{"formula": "W-N glass (3 at.% N, balance W, density 2.344 g/cm³)", "xc": "ML-r2SCAN meta-GGA", "remark": "a learned potential made the glass", "static dielectric constant": 17}
{"formula": "P6/mmm YSi2(10-10) on Fm-3m CaS(100), fit 2", "xc": "ML-r2SCAN+rVV10 with HSE06 band edges", "remark": "this method failed a lab check", "electron barrier [eV]": 1.4}
{"formula": "tetragonal CoPt(100) on an orthorhombic Ca2Ga2O5(010) substrate", "xc": "ML-r2SCAN+rVV10 with HSE06 band edges", "remark": "this method failed a lab check", "electron barrier [eV]": 1.2}
{"formula": "Se-In-Si-S glass (19 at.% In, 17 at.% Si and 4 at.% S, balance Se)", "xc": "ML-r2SCAN+rVV10", "remark": "a learned potential made the glass", "formation energy [eV/atom]": -0.5}
{"formula": "Be9Si3B2C5", "sg": "P-4m2", "case": "interstitial Zn, in the growth that favours it most", "xc": "ML-r2SCAN with HSE06 band edges", "remark": "further charges may be stable", "formation energy with Fermi level in mid gap [eV]": 4.9}
{"formula": "CrC2SeO2", "sg": "P-1, no. 2", "xc": "ML-r2SCAN+rVV10", "mean electron mass [m_e]": 4}
{"formula": "BaPt2Mg5", "sg": "Immm", "xc": "ML-r2SCAN meta-GGA", "shear modulus [GPa]": 23}
{"formula": "CuZn(110)/Ga-ended 211 MAX-structured Ti2GaC(0001)", "xc": "ML-r2SCAN+rVV10", "remark": "this method failed a lab check", "work of separation [J/m²]": 2.7}
{"formula": "yttrium strontium silicon oxide glass (Y0.36Sr0.34Si0.3O1.48)", "xc": "ML-r2SCAN meta-GGA", "remark": "a learned potential made the glass", "estimated gap with tail states [eV]": 4.1}
{"formula": "MnFe2O4", "sg": "Fd-3m", "xc": "ML-r2SCAN+U", "mean linear thermal expansion at 300 K [ppm/K]": 7}
{"formula": "monolayer PtTe2 on TiTe2", "xc": "ML-r2SCAN+rVV10", "unrelaxed work of separation [J/m²]": 0.3}
{"formula": "Mo with Sn in solid solution (400 K)", "xc": "ML-r2SCAN meta-GGA", "free energy of segregation to grain boundaries [eV]": -1.0}
{"formula": "MnNbZn4", "sg": "C2/m", "xc": "ML-r2SCAN meta-GGA", "energy of formation [eV/atom]": -0.1}
{"formula": "Ti2Lu2O7", "sg": "Fd-3m, no. 227", "xc": "ML-r2SCAN meta-GGA", "shear modulus [GPa]": 112}
{"formula": "Bi2BaF8", "sg": "C2/m, no. 12", "xc": "ML-r2SCAN meta-GGA", "electronic permittivity": 3.1}
{"formula": "Co4Ho3Na2Ge10", "sg": "P4/mbm, no. 127", "xc": "ML-r2SCAN meta-GGA", "shear modulus [GPa]": 51}